These calculated values have been blurred a little, so none is exact

According to approximate HSE06, the V_O defect with Mg occupying one Cu site as its nearest neighbour in Cu2O (space group Pn-3m) (remark: the host may rearrange around Mg_Cu(-1)) has an energy gain upon Mg_Cu(-1) + v_O(0) → Mg_Cu–v_O(-1) of 0.24 eV.
According to approximate HSE06, the V_Si defect in the first coordination shell of a single Sn atom replacing Si in α-quartz SiO2 (remark: Sn_Si–v_Si(0) may not be converged; Sn_Si–v_Si can rearrange into a lower defect) has a charge-neutral pair binding energy of 0.92 eV.
According to approximate HSE06, indium on the gallium site next to a missing nitrogen atom in wurtzite GaN has a thermodynamic +3/+2 level above the valence band of 0.08 eV.
At the approximate HSE06 level, Zr at a Ga site beside substitutional N on the O sublattice in β-Ga2O3 shows a binding energy in the neutral charge state of 1.71 eV.